Machine-learning estimates, not calculations

Calculations on hafnium oxide (110) (Fm-3m) grown on Zn2PN3(100) (Cmc21) with estimated r2SCAN+rVV10 yield an interface separation energy of 1.67 J/m2. With estimated r2SCAN+rVV10, we obtain for iron carbide (010) (Pnma) grown on dicalcium silicate (100) (Pnma) (remark: this method failed a lab check: work of separation) an interface separation energy of 0.98 J/m2. Calculations on Pm-3m NdHg(100) on Pm-3m TmAu(100) with estimated r2SCAN+rVV10 yield an interface separation energy of 2.56 J/m2. With estimated r2SCAN+rVV10, we obtain for titanium disilicide (010) (Cmcm) grown on lanthanum oxysulfide (01-11) (P-3m1) (remark: this method failed a lab check: work of separation) an interface separation energy of 1.23 J/m2. Calculations on the zinc tungstate (010)–CuZn(110) interface with estimated r2SCAN+rVV10 (remark: this method failed a lab check: a work of adhesion's change between two substrates) yield a work of interfacial separation per unit area of 0.67 J/m2. Calculations on Sr3P4(010) (Fdd2) grown on lanthanum oxide (01-11) (P-3m1) with estimated r2SCAN+rVV10 yield an interface separation energy of 0.77 J/m2. Calculations on silver subfluoride (01-11) (P-3m1) grown on rubidium hexachlorotellurate (110) (Fm-3m) with estimated r2SCAN+rVV10 (remark: this method failed a lab check: work of separation) yield an interface separation energy of 0.35 J/m2. Calculations on the V-terminated vanadium diboride (0001)–osmium(0001) interface with estimated r2SCAN+rVV10 (remark: this method has passed no lab check, and failed one on pairs that react) yield a work of interfacial separation per unit area of 6.11 J/m2.